Estimates, from a fitted model

# ML-estimated electrical resistivity [μΩ cm]; ML-estimated Young's modulus E [gigapascals]; ML-estimated incompressibility [GPa]
TbHf6, 55 123 90
cubic CaIr4P12 (space group No. 204), 689 219 170
VRhTi, 69 215 190
FeTa3Se6, 399 109 79
CePtIn2.87Zn1.13, 34.9 104 90
TlTiPt, 128 115 130
Co3N, 95 207 210
hexagonal TiPb (space group No. 194), 102 98 90
tetragonal Rh9Ni2Ge (space group No. 123), 31.0 274 240
Yb3Ni4Ge4, 68 119 110
Ga2Cr3N, 151 229 170
Co2Bi, 105 107 120
VCu3, 26.5 153 140
S4Pt7, 45.4 110 170
HfCd, 24.9 117 90
EuCoPO, 182 132 90
HfBi, 95 116 90
NbGeAs, 313 214 150
CaOs4Si12, 155 246 180
NdAl0.8Si1.2, 54 133 90
Pb3In0.5Si0.5O0.87, 113 45.3 48
In0.1Cd0.9, 14.3 41.1 48